{"formula": "K6Al3In4GaTe5Pb14", "sg": "Cc, monoclinic", "xc": "ML-r²SCAN+rVV10", "estimated electronic band gap [eV]": 0.55}